# Neural-network predictions for materials that may not exist (not calculations)

ML-r2SCAN+rVV10 gives the (01-12) surface of Ba10Ga5Sn3Ge2 in P-3m1 a surface energy γ of 0.67 J m-2.